These notes report only estimates from a machine-learned model of what the named methods would give, not calculations or measurements. Some random noise has been added.

Entry for Pt(001) in contact with α-cristobalite-structured SiO$_{2}$(101) across an interface containing 4.9 atoms/nm² of Mg (remark: not checked against measurements): estimated r2SCAN meta-GGA work of separation (relaxed, with the impurity staying on whichever surface gives the lower energy) = 0.3 J/m2.
Modelling the Au(111)/Nb-terminated NbB$_{2}$(0001) interface after the addition of 11.0 atoms of F per square nanometre (remark: not checked against measurements) with estimated r2SCAN meta-GGA, one finds that the separation energy per unit area (after relaxation, impurity kept on the side that minimizes the energy) is about 0.0 J/m2.
The estimated r2SCAN+rVV10 data give the work of separation (relaxed, with the impurity staying on whichever surface gives the lower energy) for the Cr(110)/Zr-terminated Zr$_{2}$SnC(0001) junction incorporating O at 0.12 monolayer coverage (remark: this method has passed no lab check, and failed one on pairs that react) as about 3.92 J/m2.
At the estimated r2SCAN meta-GGA level, the work of separation after relaxation for HfC(001) coated with Sn(100), with 4.7 atoms of O per square nanometre at the boundary (remark: not checked against measurements) is about 1.0 J/m2.
As for an overlayer of TiN(001) on B-terminated MgB$_{2}$(0001) with 2.0e14 P atoms per square centimetre at the buried interface (remark: this method has passed no lab check, and failed one on pairs that react), the work of separation (relaxed separated slabs minus the joined interface, per unit area, with the impurity on its preferred side) with estimated r2SCAN+rVV10 comes out at 1.50 J/m2.
Method: estimated r2SCAN+rVV10; property: relaxed separation energy per unit area; structure: the interface between Rh(001) and baddeleyite-structured HfO$_{2}$($\bar{1}$11) containing 6.9 atoms of Si per square nanometre (remark: this method failed a lab check: a work of adhesion's change between two substrates); value: about 1.72 J/m2.
Estimated r2SCAN meta-GGA relaxed work of separation (impurity left on the energetically preferred surface) for the interface between CuAu(101) and SnO$_{2}$(101) containing Mn at a coverage of 0.75 ML (remark: not checked against measurements): 1.6 J/m2.
[estimated r2SCAN+rVV10] The work of adhesion (energy per area to part the interface into relaxed surfaces, leaving the impurity where the energy is lower) for an interface holding 1.2e15 B atoms per square centimetre between Fe(110) and NiGe(011) (remark: this method has passed no lab check, and failed one on pairs that react) is about 2.50 J/m2.
Estimated r2SCAN+rVV10 relaxed film-substrate work of separation for Ni(111) deposited over S at a coverage of 0.85 ML on Y$_{2}$O$_{3}$(110) (remark: this method failed a lab check: a work of adhesion's change between two substrates): 0.4 J/m2.
For a layer of CoAl(110) on a substrate of Ta-terminated tungsten carbide-structured TaN(10$\bar{1}$1) with 10.0 atoms of O per square nanometre sandwiched between them (remark: not checked against measurements), the relaxed work of separation expected from estimated r2SCAN meta-GGA is 0.80 J/m2.
Note that the estimated r2SCAN+rVV10 relaxed work of separation for W(110) in contact with NbB(010) across an interface containing H at a coverage of 0.83 ML (remark: this method has passed no lab check, and failed one on pairs that react) is 3.9 J/m2.
Question: For a layer of Au(001) on a substrate of Al-terminated Nb$_{2}$AlC(0001) with N at a dose of 5.0e14 cm^-2 sandwiched between them (remark: this method has passed no lab check, and failed one on pairs that react), what is the work of adhesion (energy per area to part the interface into relaxed surfaces, leaving the impurity where the energy is lower) in estimated r2SCAN+rVV10? Answer: 3.1 J/m2.
System: zinc blende-structured SiC(110) coated with TiN(001), with F at a dose of 4.7e14 cm^-2 at the boundary (remark: not checked against measurements); functional: estimated r2SCAN meta-GGA; work of separation (relaxed separated slabs minus the joined interface, per unit area, with the impurity on its preferred side): 1.1 J/m2.
